Neural-network predictions for real and hypothetical materials:

monoclinic Na2HgSiSe3S (Cm, #8) by ML-r2SCAN+rVV10 and r2SCAN -> largest squared electromechanical coupling coefficient for thickness vibration 5.25 %
hexagonal Ba3ZnTiMoO9 (P63mc, #186) by ML-r²SCAN -> largest squared electromechanical coupling coefficient for thickness vibration 0.92 %
rhombohedral ordered Mg0.5Zn0.5Te (R3m, #160) by ML-r2SCAN+rVV10 and r2SCAN -> largest squared electromechanical coupling coefficient for thickness vibration 0.11 %
tetragonal SnCoO2 (I-42d, #122) by ML-r2SCAN+U and HSE06 -> largest squared electromechanical coupling coefficient for thickness vibration 5.40 %
cubic ordered GaSb0.25As0.75 (P-43m, #215) by ML-r2SCAN+rVV10 and r2SCAN -> largest squared electromechanical coupling coefficient for thickness vibration 0.43 %
triclinic AlSn16AsO22 (P1, #1) by ML-r²SCAN -> largest squared electromechanical coupling coefficient for thickness vibration 5.20 %
rhombohedral CsNdTeSe (R3m, #160) by ML-r2SCAN+rVV10 and r2SCAN -> largest squared electromechanical coupling coefficient for thickness vibration 0.30 %
Mg3(LaO3)(PO4) (Cm) by ML-r²SCAN -> largest squared electromechanical coupling coefficient for thickness vibration 3.68 %
Cr2S5 (Cc) by ML-r2SCAN+rVV10 and r2SCAN -> largest squared electromechanical coupling coefficient for thickness vibration 1.24 %
rhombohedral Ni2CoMoO6 (R3, #146) by ML-r2SCAN+U and HSE06 -> largest squared electromechanical coupling coefficient for thickness vibration 8.49 %
tetragonal TiNaO4 (I41md, #109) by ML-PBEsol+U -> largest squared electromechanical coupling coefficient for thickness vibration 1.87 %
orthorhombic LaAl2N3 (Cmc21, #36) by ML-r²SCAN -> largest squared electromechanical coupling coefficient for thickness vibration 2.92 %
hexagonal Nd4CoOSe6 (P63mc, #186) by ML-r2SCAN and PBEsol+U -> largest squared electromechanical coupling coefficient for thickness vibration 0.96 %
trigonal sodium hexafluoroplatinate(IV) (P321, #150) by ML-r²SCAN -> largest squared electromechanical coupling coefficient for thickness vibration 0.14 %
HgAl4P4Se (R3m) by ML-r²SCAN -> largest squared electromechanical coupling coefficient for thickness vibration 0.42 %
SnMnO2 (Pna21) by ML-r2SCAN+U and HSE06 -> largest squared electromechanical coupling coefficient for thickness vibration 15.07 %